{"formula": "monolayer HfS2 on Fe(110)", "xc": "ML-r2SCAN+rVV10", "unrelaxed work of separation [J/m²]": 1.65}
{"formula": "single-layer PbI2 contacted by RhTe2", "xc": "ML-r2SCAN+rVV10", "unrelaxed work of separation [J/m²]": 0.21}
{"formula": "single-layer GeSe contacted by ZrSiSe", "xc": "ML-r2SCAN+rVV10", "unrelaxed work of separation [J/m²]": 0.35}
{"formula": "single-layer HfSe2 contacted by Au(110)", "xc": "ML-r2SCAN+rVV10", "unrelaxed work of separation [J/m²]": 0.74}
{"formula": "single-layer WSe2 contacted by Ag(111)", "xc": "ML-r2SCAN+rVV10", "unrelaxed work of separation [J/m²]": 0.64}
{"formula": "monolayer PtS2 on PdTe2", "xc": "ML-r2SCAN+rVV10", "unrelaxed work of separation [J/m²]": 0.27}
{"formula": "single-layer Sb2Te3 contacted by ZrTe2", "xc": "ML-r2SCAN+rVV10", "unrelaxed work of separation [J/m²]": 0.26}
{"formula": "single-layer SnSe2 contacted by HfSiS", "xc": "ML-r2SCAN+rVV10", "unrelaxed work of separation [J/m²]": 0.26}
{"formula": "single-layer WSSe (Se side down) contacted by NbN(100)", "xc": "ML-r2SCAN+rVV10", "unrelaxed work of separation [J/m²]": 0.78}
{"formula": "single-layer SnS2 contacted by AuIn2(111)", "xc": "ML-r2SCAN+rVV10", "unrelaxed work of separation [J/m²]": 0.64}
{"formula": "monolayer BiOCl on Mo(110)", "xc": "ML-r2SCAN+rVV10", "unrelaxed work of separation [J/m²]": 0.89}
{"formula": "single-layer SnSe contacted by Pt3Sn(111)", "xc": "ML-r2SCAN+rVV10", "unrelaxed work of separation [J/m²]": 1.59}